N6PTh3Ti2 (Cm) by ML-DFT-r2SCAN → bulk modulus B_0 171 GPa
KHf5TaSi10As2 (Imm2) by ML-DFT-r2SCAN → bulk modulus B_0 103 GPa
CaN2Sn2Sr2 (P21/m) by ML-DFT-r2SCAN → bulk modulus B_0 49.7 GPa
Ca2Pt (Fm-3m) by ML-DFT-r2SCAN → bulk modulus B_0 48.3 GPa
YTi2Fe9 (R-3m) by ML-DFT-r2SCAN → bulk modulus B_0 138 GPa
Zr5C7 (P4/mmm) by ML-DFT-r2SCAN → bulk modulus B_0 213 GPa
Hg2Zn3Te5 (P1) by ML-r²SCAN+rVV10 → bulk modulus B_0 47.8 GPa
C5Fe3Hf5Sc4Zn (Pmm2) by ML-DFT-r2SCAN → bulk modulus B_0 131 GPa
Al7V3Cr7Cu (Cmmm) by ML-DFT-r2SCAN → bulk modulus B_0 110 GPa
AgCaCuF8 (I422) by ML-DFT-r2SCAN → bulk modulus B_0 57 GPa
Ba9La15Ti2Si2O39 (C2/m) by ML-DFT-r2SCAN → bulk modulus B_0 104 GPa
Pd2Al3Ir (P4mm) by ML-DFT-r2SCAN → bulk modulus B_0 187 GPa
AlHf3In11La3O22 (P1) by ML-DFT-r2SCAN → bulk modulus B_0 88 GPa
F3InZn2 (P4mm) by ML-DFT-PBEsol → bulk modulus B_0 45.6 GPa
Ir2ScZr (Fm-3m) by ML-DFT-r2SCAN → bulk modulus B_0 190 GPa
AgBi2Ga6Ir12Pd6 (C2/m) by ML-DFT-r2SCAN → bulk modulus B_0 182 GPa
BaKPrS2Te (Cmcm) by ML-r²SCAN+rVV10 → bulk modulus B_0 33.7 GPa
C12H14Cl2O6P2Zn (P-1) by ML-r²SCAN+rVV10 → bulk modulus B_0 14.5 GPa
Mg8Sb (I4/mmm) by ML-DFT-r2SCAN → bulk modulus B_0 41.3 GPa
Ge2Mg3 (P43212) by ML-DFT-r2SCAN → bulk modulus B_0 57 GPa
Ga2Nb5N4 (P-6m2) by ML-DFT-PBEsol → bulk modulus B_0 239 GPa
Mg12Al10In6Ga25Ag4 (P-6) by ML-DFT-r2SCAN → bulk modulus B_0 64 GPa
Cs2Ir2PtTe6 (P-31m) by ML-r²SCAN+rVV10 → bulk modulus B_0 39.4 GPa
Cu2HgPbTe4 (I-42m) by ML-r²SCAN+rVV10 → bulk modulus B_0 49.4 GPa